Estimated by a model fitted to DFT

surrogate r²SCAN+rVV10 predicts that a SrHg (100) [Pm-3m]/ScRh3 (111) [Pm-3m] stack has a work of separation (WoS) of 2.33 J/m2. surrogate r²SCAN+rVV10 gives a Ba2NF (10-14) [R-3m]/lead fluorobromide (001) [P4/nmm] stack a work of separation (WoS) of 0.43 J/m2. surrogate r²SCAN+rVV10 gives Co(0001) on Zr-ended ZrB2(0001) (aluminium diboride structure) (remark: this method has passed no lab check, and failed one on pairs that react) an interfacial cleavage energy of 4.81 J/m2. surrogate r²SCAN+rVV10 gives a platinum (111) coating on tungsten disilicide (101) (remark: this method has passed no lab check, and failed one on pairs that react) an interfacial cleavage energy of 4.47 J/m2. surrogate r²SCAN+rVV10 predicts that an iridium (111) coating on VSi-terminated trivanadium silicide (001) (remark: this method has passed no lab check, and failed one on pairs that react) has an interfacial cleavage energy of 5.84 J/m2. surrogate r²SCAN+rVV10 predicts that P42/nmc Nb4O5(100) on I-42d AgInS2(110) (remark: this method failed a lab check: work of separation) has a work of separation (WoS) of 2.08 J/m2. surrogate r²SCAN+rVV10 gives a potassium tantalate (100) [Pm-3m]/silver gallium sulfide (101) [I-42d] stack a work of separation (WoS) of 0.87 J/m2. surrogate r²SCAN+rVV10 gives P63/mmc Nb2GaC(0001) on P-3m1 BaMg2P2(0001) (remark: this method failed a lab check: work of separation) a work of separation (WoS) of 2.02 J/m2. surrogate r²SCAN+rVV10 predicts that a gallium selenide (0001) [P63/mmc]/mercuric fluoride (100) [Fm-3m] stack has a work of separation (WoS) of 0.33 J/m2. surrogate r²SCAN+rVV10 predicts that P-4m2 Si3Ge(112) [diamond structure (110)] on Pnnm RuSb2(110) has a work of separation (WoS) of 1.58 J/m2. surrogate r²SCAN+rVV10 gives a silica (101) [I-42d]/phosphorus (010) [Cmce] stack a work of separation (WoS) of 0.86 J/m2. surrogate r²SCAN+rVV10 gives a calcium (111) [Fm-3m]/potassium tetrafluoroaluminate (001) [P4/mbm] stack (remark: this method failed a lab check: work of separation) a work of separation (WoS) of 0.07 J/m2. surrogate r²SCAN+rVV10 gives R-3m RbYS2(0001) on R-3m KNdTe2(0001) a work of separation (WoS) of 0.74 J/m2. surrogate r²SCAN+rVV10 gives a TaNi2 (001) [I4/mmm]/AuSn4 (010) [Ccce] stack a work of separation (WoS) of 2.58 J/m2. surrogate r²SCAN+rVV10 predicts that Ba(110) on HfC(110) (rock salt structure) (remark: this method has passed no lab check, and failed one on pairs that react) has an interfacial cleavage energy of 2.29 J/m2. surrogate r²SCAN+rVV10 gives an yttrium disilicide (10-11) [P6/mmm]/tin (100) [I41/amd] stack a work of separation (WoS) of 1.18 J/m2. surrogate r²SCAN+rVV10 gives a zirconium carbide (100) [Fm-3m]/chromium tribromide (0001) [R-3] stack (remark: this method failed a lab check: work of separation) a work of separation (WoS) of 0.51 J/m2. surrogate r²SCAN+rVV10 predicts that an actinium (111) [Fm-3m]/gallium arsenide (111)B [F-43m] stack (remark: this method failed a lab check: work of separation) has a work of separation (WoS) of 2.24 J/m2. surrogate r²SCAN+rVV10 gives a cerium (111) coating on zirconium silicate (100) (remark: this method failed a lab check: a work of adhesion's change between two substrates) an interfacial cleavage energy of 1.62 J/m2. surrogate r²SCAN+rVV10 gives I4/mmm Ca4As2O(101) on Fm-3m KH(100) a work of separation (WoS) of 0.49 J/m2. surrogate r²SCAN+rVV10 predicts that a manganese phosphorus trisulfide (001) [C2/m]/sodium sulfide (111) [Fm-3m] stack has a work of separation (WoS) of 0.26 J/m2. surrogate r²SCAN+rVV10 predicts that an iridium oxide (101) [P42/mnm]/Ti2InN (0001) [P63/mmc] stack has a work of separation (WoS) of 6.64 J/m2. surrogate r²SCAN+rVV10 predicts that a red lead (100) [Pbam]/lithium zinc phosphide (110) [F-43m] stack has a work of separation (WoS) of 1.47 J/m2. surrogate r²SCAN+rVV10 predicts that P-6m2 MoP(10-11) on P-3m1 Ni2In3(01-11) has a work of separation (WoS) of 2.42 J/m2. surrogate r²SCAN+rVV10 predicts that P4/mmm MnGa(001) on I-42d CuInSe2(101) (remark: this method failed a lab check: work of separation) has a work of separation (WoS) of 2.1 J/m2. surrogate r²SCAN+rVV10 predicts that a hafnium trisulfide (001) [P21/m]/magnesium fluoride (101) [P42/mnm] stack has a work of separation (WoS) of 0.24 J/m2. surrogate r²SCAN+rVV10 predicts that a NbIr (110) [P4/mmm]/ZrPtGe (100) [Pnma] stack has a work of separation (WoS) of 4.35 J/m2. surrogate r²SCAN+rVV10 predicts that a vanadium diboride (10-11) [P6/mmm]/Ti2GaN (0001) [P63/mmc] stack has a work of separation (WoS) of 4.96 J/m2. surrogate r²SCAN+rVV10 predicts that a strontium (10-10) [P63/mmc]/bismuth oxytelluride (112) [I4/mmm] stack (remark: this method failed a lab check: work of separation) has a work of separation (WoS) of 2.04 J/m2. surrogate r²SCAN+rVV10 gives a potassium magnesium hydride (110) [Pm-3m]/strontium sulfide (100) [Fm-3m] stack a work of separation (WoS) of 0.47 J/m2. surrogate r²SCAN+rVV10 gives I4/mmm Na2HgO2(001) on P4/nmm SrHCl(001) a work of separation (WoS) of 0.17 J/m2. surrogate r²SCAN+rVV10 predicts that a Ga2AsP (100) [P-4m2] [zincblende (110)]/calcium hexafluoroplatinate (01-12) [R-3] stack has a work of separation (WoS) of 0.69 J/m2.